Machine-learning estimates, not calculations

| Formula | Functional | Remark | W<sub>sep</sub> [J/m^2] |
|---|---|---|---|
| Pnma SrH<sub>2</sub>(011)/R-3 Ba<sub>2</sub>BiSbO<sub>6</sub>(11-20) | ML-r²SCAN+rVV10 | - | 1.58 |
| Mo(110)/Re-terminated ReB<sub>2</sub>(0001) interface | ML-r²SCAN+rVV10 | this method has passed no lab check, and failed one on pairs that react | 6.46 |
| Ag(001) on B-ended MgB2(0001) (aluminium diboride structure) | ML-r²SCAN+rVV10 | this method has passed no lab check, and failed one on pairs that react | 2.73 |
| Pm-3m YPd<sub>3</sub>(100)/I4<sub>1</sub>md NbAs(001) | ML-r²SCAN+rVV10 | - | 4.01 |
| Pb(111) on SrMoO3(110) (cubic perovskite structure) | ML-r²SCAN+rVV10 | this method has passed no lab check, and failed one on pairs that react | 0.76 |
| P6<sub>3</sub>/mmc Co(10-10)/Cmc2<sub>1</sub> Si<sub>2</sub>N<sub>2</sub>O(110) | ML-r²SCAN+rVV10 | this method failed a lab check: work of separation | 1.91 |
| C2/m CuAl(10-1)/Pm-3m ScPt<sub>3</sub>(111) | ML-r²SCAN+rVV10 | - | 3.61 |
| Fm-3m VN(100) on Immm Na2PtO2(010) | ML-r²SCAN+rVV10 | this method failed a lab check: work of separation | 0.98 |
| P6/mmm YB<sub>2</sub>(10-10)/Pm-3m TmMg(110) | ML-r²SCAN+rVV10 | - | 3.73 |
| Ibam Ti<sub>6</sub>Ge<sub>5</sub>(110)/Pm-3m VRh<sub>3</sub>(110) | ML-r²SCAN+rVV10 | - | 4.34 |
| Pm-3m NdHg(111)/Pm-3m VIr<sub>3</sub>(110) | ML-r²SCAN+rVV10 | - | 3.75 |
| Pm-3m ScPt(110)/C2/m In<sub>2</sub>Si<sub>2</sub>O<sub>7</sub>(110) | ML-r²SCAN+rVV10 | this method failed a lab check: work of separation | 2.43 |
| Pm-3m RbCaF<sub>3</sub>(100)/Pa-3 MgSe<sub>2</sub>(110) | ML-r²SCAN+rVV10 | - | 0.73 |
| P-62m Pd<sub>2</sub>Si(0001)/P4<sub>2</sub>/nmc ZrO<sub>2</sub>(101) | ML-r²SCAN+rVV10 | this method failed a lab check: work of separation | 1.23 |
| P4/mmm Sr2Nb5O9(001) on I-4 InPS4(100) | ML-r²SCAN+rVV10 | this method failed a lab check: work of separation | 1.15 |
| Pm-3m ScRh<sub>3</sub>(110)/Pa-3 PdSb<sub>2</sub>(110) | ML-r²SCAN+rVV10 | - | 3.7 |
| P42/mnm RuO2(110) on Pm-3m RuAl(100) | ML-r²SCAN+rVV10 | - | 3.3 |
| R-3m PtTe(0001)/P2<sub>1</sub>/m HfTe<sub>3</sub>(001) | ML-r²SCAN+rVV10 | - | 0.38 |
| Pnma CoB(210)/I4/mcm W<sub>2</sub>B(001) | ML-r²SCAN+rVV10 | - | 5.61 |
| R-3c LaAlO<sub>3</sub>(0001)/P2<sub>1</sub>/m HfSe<sub>3</sub>(001) | ML-r²SCAN+rVV10 | - | 0.3 |
| P6/mmm LaGa2(0001) on F-43m CdS(111)A | ML-r²SCAN+rVV10 | this method failed a lab check: work of separation | 2.59 |
| I4<sub>1</sub>/amd MoB(001)/Pnma TiSi(210) | ML-r²SCAN+rVV10 | - | 3.63 |
| Fm-3m InTe(110)/P4<sub>2</sub>/m PdS(100) | ML-r²SCAN+rVV10 | this method failed a lab check: work of separation | 0.99 |
| Fd-3m CoAl<sub>2</sub>O<sub>4</sub>(111)/Pnma NdRhO<sub>3</sub>(011) | ML-r²SCAN+rVV10 | - | 2.67 |
| Pna21 BeSiN2(100) on Pbcm PbO(100) | ML-r²SCAN+rVV10 | - | 0.87 |
| Fm-3m Fe<sub>3</sub>Al(100)/Pm-3m YPt<sub>3</sub>(100) | ML-r²SCAN+rVV10 | - | 5.36 |
| Fm-3m ZrB<sub>12</sub>(110)/P2/c InNbO<sub>4</sub>(110) | ML-r²SCAN+rVV10 | this method failed a lab check: work of separation | 2.5 |
| P3<sub>1</sub>21 IrGe<sub>4</sub>(0001)/Pm-3m TaIr<sub>3</sub>(111) | ML-r²SCAN+rVV10 | - | 3.55 |
| Fm-3m Ca(110)/P6<sub>3</sub>/mmc AuSn(10-11) | ML-r²SCAN+rVV10 | - | 2.49 |
| Cmcm SrSn(010)/Pnna SnWO<sub>4</sub>(010) | ML-r²SCAN+rVV10 | this method failed a lab check: work of separation | 1.31 |
| P6<sub>3</sub>/mmc Tc(0001)/P6<sub>3</sub>/mmc Cr<sub>2</sub>AlC(0001) | ML-r²SCAN+rVV10 | - | 6.05 |
| hexagonal WN (10-10)/hexagonal BaNiO₃ (10-10) | ML-r²SCAN+rVV10 | this method failed a lab check: work of separation | 0.54 |